| Crystal | Symmetry | Case | Method | Remark | Result |
|---|---|---|---|---|---|
| Cs3Mn2PaSe6 | P21 | - | ML-HSE06 | - | estimated electronic band gap 2.48 eV |
| Mg5Sc2Ge2Te6Se4 | #65 | temperature: 300 | ML-r2SCAN | - | κL (avg., isotopically pure, 300 K, r2SCAN-BTE) 1.53 W m⁻¹ K⁻¹ |
| β-Al1.25In0.5Ga0.25O3/β-In0.25Al0.75GaO3 heterostructure, strained to β-Ga2O3 (010) | - | - | an ML model of a dielectric-dependent hybrid + SOC | this method failed a lab check | CBO (β-Al0.75In0.25GaO3 − β-Al1.25In0.5Ga0.25O3) 0.12 eV |
| Ni8Ga2As | #139 | - | ML-r2SCAN | - | compression modulus 195 GPa |
| NaCuS2 | #14 | neutral V_{S}, S-rich | ML-r2SCAN+rVV10 | - | E_f 0.93 eV |
| C4H10Cu2I2N2 | #15 | - | ML-r2SCAN+rVV10 | - | average electron effective mass 0.92 m₀ |
| cubic Cu(100)/cubic CdS(100) | - | - | ML-r2SCAN+rVV10 with HSE06 band edges | this method failed a lab check | electron Schottky barrier 0.57 eV |
| cubic Sr3SnO(100) on TaN(10-11) (P-6m2) | - | - | ML-r2SCAN+rVV10 | this method failed a lab check | work per unit area to separate the interface into two free surfaces 2.50 J m-2 |